Estimated by a model fitted to DFT

- Ir(001)/MgF₂(100) (rutile structure) interface: surrogate r2SCAN+rVV10 (remark: this method failed a lab check: a work of adhesion's change between two substrates) work of separation 0.5 J m-2
- P6₃/mmc Ti₂GaN(0001) grown on P4/nmm LaOF(101): surrogate r2SCAN+rVV10 (remark: this method failed a lab check: work of separation) work of separation 1.4 J m-2
- Fm3̄m CaF₂(111) grown on Cmc2₁ Rb₂S₃(110): surrogate r2SCAN+rVV10 work of separation 0.3 J m-2
- Fm3̄m PaAs(100) grown on Pm3̄m PdCu₃(100): surrogate r2SCAN+rVV10 work of separation 2.9 J m-2
- Fm3̄m ThGe(100) grown on Fd3̄m LaRh₂(100): surrogate r2SCAN+rVV10 work of separation 2.8 J m-2
- P4/mbm Hf₃Ge₂(110) grown on I4₁/amd CaCrO₄(101): surrogate r2SCAN+rVV10 (remark: this method failed a lab check: work of separation) work of separation 2.8 J m-2
- P6/mmm BaAg₅(101̄0) grown on I4₁/amd HfSiO₄(110): surrogate r2SCAN+rVV10 (remark: this method failed a lab check: work of separation) work of separation 0.8 J m-2
- Pm3̄m HoHg(100) grown on Fm3̄m YB₁₂(110): surrogate r2SCAN+rVV10 work of separation 3.8 J m-2
- Pm-3m YZn(100) on Fd-3m Lu2Ti2O7(100): surrogate r2SCAN+rVV10 (remark: this method failed a lab check: work of separation) work of separation 2.1 J m-2
- I-4 ZnAl2Te4(100) on P4/nmm CaHBr(001): surrogate r2SCAN+rVV10 work of separation 0.1 J m-2
- Ce(111)/BaO(001) (rock salt structure) interface: surrogate r2SCAN+rVV10 (remark: this method failed a lab check: a work of adhesion's change between two substrates) work of separation 1.3 J m-2
- Pna2₁ BeSiN₂(010) grown on R3̄c IrF₃(101̄1): surrogate r2SCAN+rVV10 work of separation 2.2 J m-2
- Pm-3m Ba3SnO(100) on P-4m2 AlGaAs2(112) [zincblende (110)]: surrogate r2SCAN+rVV10 (remark: this method failed a lab check: work of separation) work of separation 1.3 J m-2
- Pnma YCuS₂(100) grown on P6̄m2 GaSe(0001): surrogate r2SCAN+rVV10 work of separation 0.3 J m-2
- Fm-3m Ca(110) on I4/mcm Ta2B(001): surrogate r2SCAN+rVV10 work of separation 2.2 J m-2
- Pm3̄m K₃OI(110) grown on P2/c InNbO₄(110): surrogate r2SCAN+rVV10 work of separation 0.6 J m-2
- Im3̄m K(100) grown on P4/mmm NbIr(110): surrogate r2SCAN+rVV10 work of separation 1.1 J m-2
- Fm3̄m Ir(110) grown on Fd3̄m YNi₂(110): surrogate r2SCAN+rVV10 work of separation 5 J m-2
- Fm3̄m YH₂(110) grown on C2/m Ta₂Te₃(201̄): surrogate r2SCAN+rVV10 work of separation 1.2 J m-2
- P63/mmc Ti(0001) on P63/mmc MoS2(0001): surrogate r2SCAN+rVV10 (remark: this method failed a lab check: work of separation) work of separation 2.1 J m-2
- Fm3̄m VN(100) grown on Pnma ThSe₂(101): surrogate r2SCAN+rVV10 (remark: this method failed a lab check: work of separation) work of separation 0.5 J m-2
- P6/mmm CoSn(101̄0) grown on Fm3̄m Rh₂P(111): surrogate r2SCAN+rVV10 work of separation 2.8 J m-2
- I4/mcm Hf₂Ge(211) grown on Im3̄m Li(110): surrogate r2SCAN+rVV10 work of separation 1.9 J m-2
- Ca(001) on RuO2(101) (rutile structure): surrogate r2SCAN+rVV10 (remark: this method has passed no lab check, and failed one on pairs that react) work of separation 3.8 J m-2
- Pm3̄m BaNbO₃(100) grown on Fd3̄m HfW₂(100): surrogate r2SCAN+rVV10 work of separation 2.9 J m-2
- P4/mmm TaRu(101) grown on R3̄m La₂GeI₂(0001): surrogate r2SCAN+rVV10 (remark: this method failed a lab check: work of separation) work of separation 0.4 J m-2
- P4/mmm MnPt(110) grown on I4₁/amd YSi₂(103): surrogate r2SCAN+rVV10 work of separation 3.2 J m-2
- Fm-3m MgO(100) on Pm-3m KZnF3(110): surrogate r2SCAN+rVV10 work of separation 0.6 J m-2
- I4̄3d Sc₄C₃(110) grown on P4mm BaTiO₃(110): surrogate r2SCAN+rVV10 work of separation 2.1 J m-2